Task: estimate the ML model of a dielectric-dependent hybrid+SOC result for the KTaO$_3$/LaAl$_{0.5}$Y$_{0.5}$O$_3$ interface (substrate: SrTiO$_3$(001)) (remark: this method failed a lab check).
Answer: conduction band offset E$_c$(second layer) − E$_c$(first layer) 3.1 eV

Task: estimate the ML-r2SCAN meta-GGA result for tetragonal Ti$_4$PdSi(110) surface (P4/mcc).
Answer: E$_{surf}$ 2.1 J/m^2

Q: What does ML-r2SCAN meta-GGA give for orthorhombic LaYC$_2$(010) surface (Pmn2$_1$)?
A: The WF is 2.6 eV.

Q: What does ML-r2SCAN+U give for Hf2ZrSiO8 (I-42m)?
A: The incompressibility is 233 GPa.

Q: What does an ML model of a dielectric-dependent hybrid+SOC give for the β-AlGaO$_3$/β-(Al$_{0.75}$In$_{0.25}$)$_2$O$_3$ interface (substrate: β-Al$_{1.5}$In$_{0.5}$O$_3$($\bar{2}$01)) (remark: this method failed a lab check)?
A: The valence band offset E$_v$(first layer) − E$_v$(second layer) is -0.1 eV.

Q: What does ML-r2SCAN+rVV10 give for triclinic C$_9$H$_{10}$ClNO$_2$ (P$\bar{1}$)?
A: The effective hole mass is 9 m_0.

Q: What does ML-r2SCAN meta-GGA give for tetragonal AgZn$_2$NdS$_4$(102) surface (I$\bar{4}$2m)?
A: The E$_{surf}$ is 0.5 J/m^2.

Q: What does ML-HSE06 hybrid DFT give for orthorhombic RbDy$_2$Ag$_3$Te$_5$ (Cmcm) (remark: 4f levels left out)?
A: The estimated band gap E$_g$ is 1.6 eV.

Task: estimate the ML-r2SCAN+rVV10 result for Nb$_2$O$_5$ (110) (B-type pentoxide structure) with a Ca (111) overlayer (remark: this method failed a lab check).
Answer: work of separation 2.6 J/m^2

Q: What does ML-r2SCAN+rVV10 give for monoclinic Ge$_4$H$_6$CuO$_6$ (P2$_1$/c) (remark: without LO-TO splitting)?
A: The ω$_{max}$(Γ) is 3155 cm^-1.

Q: What does an ML model of the study of a defect (r2SCAN, against HSE06's band edges, with one trapped carrier's self-interaction removed) give for interstitial Cl in CdBe2Se3 (Fdd2) (remark: further charges may be stable)?
A: The formation energy of the defect with the Fermi level at mid-gap, under growth conditions that favour it is 2.8 eV.

Task: estimate the ML-r2SCAN meta-GGA result for the ZnTl2B2O5 (100) surface (#5).
Answer: E$_{surf}$ 0.3 J/m^2

Q: What does ML-HSE06 hybrid DFT give for tetragonal InGa$_2$I$_3$ (I4/mmm)?
A: The estimated band gap E$_g$ is 1.4 eV.

Task: estimate the ML-r2SCAN+rVV10 with HSE06 band edges result for Pt (100) on an AgIn$_5$Se$_8$ (001) substrate, coincidence cell 2 (remark: this method failed a lab check).
Answer: Φ$_{Bn}$ 0.4 eV

Q: What does ML-r2SCAN meta-GGA give for tetragonal Cu$_2$AlSi$_2$ (P4/nmm)?
A: The resistivity ρ at 300 K is 10 μΩ cm.

Q: What does ML-r2SCAN+rVV10 give for glassy (SiO$_2$)$_{0.77}$(TiO$_2$)$_{0.18}$(BaO)$_{0.05}$ (remark: a learned potential made the glass)?
A: The mass density (ρ) is 2.6 g/cc.